1. YTi4Zn5 [P4/mmm]: ML-r2SCAN optical absorption per unit volume of a small spherical particle in water between 700 and 1350 nm 4.74 μm²/μm³
2. hexagonal Bi3 Ca2 La3 [P6_3/mcm]: ML-r2SCAN+rVV10 optical absorption per unit volume of a small spherical particle in water between 700 and 1350 nm 6.06 μm²/μm³
3. tetragonal Mg2 Pd1 Sr1 [P4/nmm]: ML-r2SCAN optical absorption per unit volume of a small spherical particle in water between 700 and 1350 nm 3.83 μm²/μm³
4. Mg2In6GaAu9 [I4cm]: ML-r2SCAN optical absorption per unit volume of a small spherical particle in water between 700 and 1350 nm 1.75 μm²/μm³
5. NbCo3Zr2 [P4/mmm]: ML-r2SCAN optical absorption per unit volume of a small spherical particle in water between 700 and 1350 nm 5.84 μm²/μm³
6. monoclinic Ni3 Ti7 [C2/m]: ML-r2SCAN optical absorption per unit volume of a small spherical particle in water between 700 and 1350 nm 4.36 μm²/μm³
7. cubic Co1 Ir1 Mg2 [Fm-3m]: ML-r2SCAN optical absorption per unit volume of a small spherical particle in water between 700 and 1350 nm 4.06 μm²/μm³
8. rhombohedral Hf2 Mg1 N2 [R-3m]: ML-r2SCAN optical absorption per unit volume of a small spherical particle in water between 700 and 1350 nm 6.08 μm²/μm³
9. cubic C1 Ga1 V3 [Pm-3m]: ML-r2SCAN optical absorption per unit volume of a small spherical particle in water between 700 and 1350 nm 4.07 μm²/μm³
10. Ca2InCu2Te22Pt3 [R-3m]: ML-r2SCAN optical absorption per unit volume of a small spherical particle in water between 700 and 1350 nm 3.83 μm²/μm³
11. orthorhombic Ge4 Lu3 [Cmcm]: ML-r2SCAN optical absorption per unit volume of a small spherical particle in water between 700 and 1350 nm 4.80 μm²/μm³
12. cubic Al3 Ge4 Ir3 [Im-3m]: ML-r2SCAN optical absorption per unit volume of a small spherical particle in water between 700 and 1350 nm 7.55 μm²/μm³
13. tetragonal Ag4 B4 Mg1 [P4_2/n]: ML-r2SCAN optical absorption per unit volume of a small spherical particle in water between 700 and 1350 nm 6.04 μm²/μm³
14. tetragonal La2 Mg1 P4 Pt3 [P-4m2]: ML-r2SCAN optical absorption per unit volume of a small spherical particle in water between 700 and 1350 nm 7.44 μm²/μm³
15. tetragonal In2 Mg1 Ni1 Te1 [P4/mmm]: ML-r2SCAN+rVV10 optical absorption per unit volume of a small spherical particle in water between 700 and 1350 nm 2.48 μm²/μm³
16. Ni5ZnGa2 [I4/mmm]: ML-r2SCAN optical absorption per unit volume of a small spherical particle in water between 700 and 1350 nm 4.53 μm²/μm³